These calculated values have been blurred a little, so none is exact

4H-silicon carbide, Mg atom occupying a Si lattice site next to a F atom occupying a C lattice site (Mg_Si–F_C) | approximate HSE06 (remark: at or just beyond a band edge in HSE06) | (1+/2+) thermodynamic transition level above the valence band edge: -0.05 eV
monoclinic hafnium oxide (P21/c), Cu at an interstitial site next to a S atom occupying an O lattice site (Cu_i–S_O) | approximate HSE06 (remark: S_O–Cu_i(+7) may not be converged; S_O–Cu_i(+6) may not be converged; the host may rearrange around S_O–Cu_i(+7); a level of S_O–Cu_i may be missing) | (6+/7+) thermodynamic transition level above the valence band edge: 0.73 eV
gallium nitride, Ga vacancy defect next to a Be atom occupying a Ga lattice site (v_Ga–Be_Ga) | approximate HSE06 (remark: Be_Ga–v_Ga can rearrange into a lower defect) | (3-/2-) thermodynamic transition level above the valence band edge: 2.18 eV